crystal  space group  theory  Abbe number
SrTiGeO₅  P2₁/c  ML-r²SCAN+rVV10 shifted to the HSE06 gap  29
Rb₃Ca₂PaS₆  C2/m  ML-r²SCAN+rVV10 shifted to the HSE06 gap  16
C3H2CsN5O5  P21/c  ML-r²SCAN+rVV10 shifted to the HSE06 gap  14
C2H4F2O6Hg2S2  C2/c  ML-r²SCAN+rVV10 shifted to the HSE06 gap  44
Sr₂GaRu₂VO₁₀  P1̄  ML-r²SCAN shifted to the HSE06 gap  7
CaY₂PtO₅  P4/mbm  ML-r²SCAN shifted to the HSE06 gap  27
Rb4PdP2S8  P-1  ML-r²SCAN shifted to the HSE06 gap  16
PmScSiO₅  C2/c  ML-r²SCAN+rVV10 shifted to the HSE06 gap  50
FrHgFeF₆  Imma  ML-r²SCAN shifted to the HSE06 gap  36
Sr₂Cd₃H₅S₅F₅  C2/m  ML-r²SCAN+rVV10 shifted to the HSE06 gap  21
C14H19NO2  P21  ML-r²SCAN+rVV10 shifted to the HSE06 gap  34
CuH₁₀V₄O₁₆  P1̄  ML-r²SCAN+U+rVV10 shifted to the HSE06 gap  30
Ba₅Ac₈Zn₄O₂₁  I4/m  ML-r²SCAN shifted to the HSE06 gap  38
Se₁₃K₁₁Cl₂N₃O₃  P1̄  ML-r²SCAN+rVV10 shifted to the HSE06 gap  8
K₃MnIrCl₈  C2/c  ML-r²SCAN+rVV10 shifted to the HSE06 gap  24
Rb₄Ca₂CrSn₃P₂S₁₆  P2₁/m  ML-r²SCAN shifted to the HSE06 gap  16
Li₃Tl₃NiO₇  Pbcm  ML-r²SCAN+U shifted to the HSE06 gap  12
CdNiF5  C2/c  ML-r²SCAN+U shifted to the HSE06 gap  17
AsPF₁₀  Cc  ML-r²SCAN+rVV10 shifted to the HSE06 gap  106
KVO2F2  P21/m  ML-r²SCAN shifted to the HSE06 gap  18
Na₂Sr₂CrWF₁₃  P2₁/c  ML-r²SCAN+U shifted to the HSE06 gap  60
Fr2RbBiBr6  P63mc  ML-r²SCAN+rVV10 shifted to the HSE06 gap  18
C₁₂H₉F₆N₄P  P2₁  ML-r²SCAN+rVV10 shifted to the HSE06 gap  25
Fr₂SrPa₂O₇  I4/mmm  ML-r²SCAN shifted to the HSE06 gap  40
CaMoO₄  C2/m  ML-r²SCAN shifted to the HSE06 gap  32
H₄C₁₄N₃O₈F₂₁  P1  ML-r²SCAN+rVV10 shifted to the HSE06 gap  37
CaCuSi4O10  P4/ncc  ML-r²SCAN shifted to the HSE06 gap  73
KHfF5  Immm  ML-r²SCAN+rVV10 shifted to the HSE06 gap  89
SrNi₂F₆  P3̄1m  ML-r²SCAN+U shifted to the HSE06 gap  82
Ba₃MgPtO₆  R3̄c  ML-r²SCAN shifted to the HSE06 gap  31
CsAg₃S₂  P3̄m1  ML-r²SCAN+rVV10 shifted to the HSE06 gap  10
RbClO3  R3m  ML-r²SCAN shifted to the HSE06 gap  55